# A fitted model's guesses for known or invented materials

When SrCuGaF6 in C2 is calculated with ML-DFT-r2SCAN, the VB1–VB2 splitting is 0.222 eV.